Approximate values from a learned model for possibly hypothetical materials (not simulated directly)

At the ML-DFT (r2SCAN) level, GeMnCo4Ga2 (space group R-3m) shows a bulk modulus of 191 GPa. At the ML-DFT (r2SCAN) level, ordered VW0.2Mo0.8 (space group P4/mmm) shows a bulk modulus of 241 GPa.